Machine-learning estimates for known or invented materials (not calculations).

When MgCa2Cd2Se5 in I-4m2 is calculated with ML-r²SCAN and r²SCAN+rVV10, the total (electronic + ionic) dielectric constant is 8.6.